{"compound": "amorphous Si0.6Al0.31B0.09O1.47N0.22", "method": "ML-r2SCAN+rVV10", "remark": "a learned potential made the glass", "Young modulus [GPa]": 95}